None of the values below was calculated or measured; each is a machine-learned estimate of what the named method would yield. Some random noise has been added.

In surrogate r2SCAN, the best-site segregation energy (interface minus semiconductor interior) associated with substitutional Zn at the boundary between Si(001) and a film of GdSi2 (remark: an idealized interface) is -2.2 eV.
In the surrogate r2SCAN description of one Mo atom in an interstitial position at the PdGe/Ge(001) interface (remark: an idealized interface), the segregation energy is -2.8 eV.
Within surrogate r2SCAN, the segregation energy (energy change on moving the dopant from inside the semiconductor to its most stable interface site) for substitutional N placed at the ZrGe-on-SiGe(001) interface (remark: an idealized interface) comes to -3.5 eV.
In surrogate r2SCAN, the segregation energy (final minus initial energy as the dopant leaves the semiconductor interior for the best interface site) associated with one N atom in an interstitial position at an interface site in the Yb3Ge5 (AlB2 type with ordered vacancies)/Si(111) stack (remark: an idealized interface) is -2.11 eV.
The interfacial segregation energy that surrogate r2SCAN assigns to amorphous Tb2O3 on Si(001) with the Sb_Si substitutional defect at the interface (remark: an idealized interface; a learned potential made the glass) is -0.1 eV.
Density functional theory with surrogate r2SCAN puts the interfacial segregation energy for an interstitial Hf atom at the boundary between SiGe(001) and a film of Li (remark: an idealized interface) at -2.2 eV.
With exchange and correlation described by surrogate r2SCAN, the segregation energy (dopant energy at the best interface site minus that inside the semiconductor) for one Zn atom in an interstitial position sitting between the Ni2Si film and the Ge(111) surface (remark: an idealized interface) is about -2.57 eV.
The surrogate r2SCAN number for the interface segregation energy (lowest-energy interface site minus semiconductor bulk site) of As occupying one Si site at the interface between NbCrN (relaxed from COD 1528599) and Si(001) (remark: an idealized interface) is -0.98 eV.
In the case of Mg on a host lattice site at the interface of Au2Ga on Si(110) (remark: an idealized interface), the interfacial segregation energy from surrogate r2SCAN is about -2.2 eV.
Property: segregation energy (negative when the best interface site is more stable than a site inside the semiconductor); system: an interstitial H atom at the interface that Si(001) forms with amorphous Sc0.8Y0.2O1.5 (remark: an idealized interface; a learned potential made the glass); surrogate r2SCAN value: -0.5 eV.
As for a single Ge atom replacing Si at the PtGe2/Si(110) interface (remark: an idealized interface), the best-site segregation energy with surrogate r2SCAN comes out at about -0.2 eV.
Checked the surrogate r2SCAN best-site segregation energy (interface minus semiconductor interior) for a substitutional Te atom at the interface of Hf3Si2 on Si(111) (remark: an idealized interface) and got -1.94 eV.
Modelling an interface between HfRh (relaxed from COD 1522742) and Si(111) containing substitutional N (remark: an idealized interface) with surrogate r2SCAN, one finds that the dopant segregation energy (positive if the dopant prefers the semiconductor interior to every interface site) is -2.3 eV.
For an interstitial Au atom placed at the TaRh3-on-Si(001) interface (remark: an idealized interface), the surrogate r2SCAN energy of segregation (dopant at the optimal interface site minus dopant in the semiconductor) is -2.2 eV.
In the case of a single Cu interstitial at the PtGe2/Ge(111) interface (remark: an idealized interface), the best-site segregation energy from surrogate r2SCAN is about -1.6 eV.
Property: segregation energy (final minus initial energy as the dopant leaves the semiconductor interior for the best interface site); system: Er3Si5 (AlB2 type with ordered vacancies) on Si(110) with a single C atom replacing Si at the interface (remark: an idealized interface); surrogate r2SCAN value: -0.6 eV.
Next is a single Mo interstitial in the interfacial region of Sn (white tin)/Si(001) (remark: an idealized interface), where surrogate r2SCAN puts the segregation energy (energy change on moving the dopant from inside the semiconductor to its most stable interface site) at -1.1 eV.
For O at an interstitial site at the interface of Gd on Si(001) (remark: an idealized interface), we find the surrogate r2SCAN best-site segregation energy (interface minus semiconductor interior) to be -1.3 eV.
